Estimates, from a fitted model

Columns: ML-estimated Debye temperature [K]; ML-estimated highest phonon frequency [cm⁻¹]; ML-estimated incompressibility [gigapascals]; ML-estimated ΔH_f [eV per atom]
YCo0.15Ni3.85B = 455 500 170 -0.46
Pb1.92Bi0.08Pd (I4/mcm) = 155 146 73 -0.25
Ga0.8Sn0.2 = 221 183 56 -0.03
NaBrO2 = 236 746 24.9 -0.76
Sr0.6Ca5.4Se5S = 323 258 53 -2.32
YPTiVZr = 331 354 104 -0.80
TiAs2 = 442 311 125 -0.71
Yb2YAg3Ge3 = 261 220 86 -0.63
TeS2 = 177 376 16.3 0.00
PrCo1.78As1.6Sb0.4 = 299 272 82 -0.77
Cd6Ti6Lu (P6/mmm) = 288 271 92 -0.15
Ta0.89Ru1.11 = 301 259 260 -0.31
Na2Nd2B2WO10 = 394 1312 98 -2.86
Bi9Sb5Se5 = 162 156 47.4 -0.18
PdGa2O4 = 477 731 193 -1.80
NaCe2YSi2O9 = 482 980 122 -3.53
Mo0.85Ru0.15 = 429 273 275 0.01
PdCl4 = 166 427 15.7 -0.41
Cr3.79Pt0.21 = 547 346 182 0.05
PdBaB3 = 398 898 95 -0.37
Pd1.07Fe0.93CrAl = 331 297 154 -0.29
VAg = 311 258 130 0.17
In2Ta = 239 205 96 -0.02
CaCo1.86Sb0.16As1.84 = 279 289 68 -0.63